Estimates for ideal, clean interfaces

| Formula | Functional | Remark | Result |
|---|---|---|---|
| R-3m NaYS2(10-14) on Fm-3m LiBr(100) | ML-r2SCAN+rVV10 | - | ideal work of separation (W_sep) 0.7 J m⁻² |
| YbIn(100)/zirconium disilicide (001) interface | ML-r2SCAN+rVV10 | - | ideal work of separation (W_sep) 2 J m⁻² |
| interface between aluminum(111) and α-cristobalite-structured silica(001) | ML-r2SCAN+rVV10 | this method failed a lab check: a work of adhesion's change between two substrates | separation work 1.7 J m⁻² |
| bismuth metasilicate (100)/monoclinic HZO(10-2) [ferroelectric hafnia (210)] interface | ML-r2SCAN+rVV10 | - | ideal work of separation (W_sep) 1.9 J m⁻² |
| Y(0001) on Li2SiO3(100) (lithium metasilicate structure) | ML-r2SCAN+rVV10 | this method failed a lab check: a work of adhesion's change between two substrates | separation work 0.7 J m⁻² |
| GST124(0001)/MgO2H2(0001) interface | ML-r2SCAN+rVV10 | - | ideal work of separation (W_sep) 0.2 J m⁻² |
| YMg(110)/rhombohedral alumina(01-12) interface | ML-r2SCAN+rVV10 | this method failed a lab check: work of separation | ideal work of separation (W_sep) 1.5 J m⁻² |
| hafnium carbide (100)/technetium(10-11) interface | ML-r2SCAN+rVV10 | - | ideal work of separation (W_sep) 3.8 J m⁻² |